At the ML-r2SCAN shifted to the HSE06 gap level, Dy2As4O9 [P-1] shows an index of refraction at 589 nm of 2.0. According to ML-r2SCAN, AuLa6Ru2 [C2/m] has a N(E_F) with SOC of 0.9 per eV per atom. At the ML-r2SCAN level, N4NbSc [Immm] shows a V/N of 11 Å³ per atom. According to ML-HSE06, C13H15FSb2O3 [P-1] has an estimated minimum direct energy gap of 4.3 eV.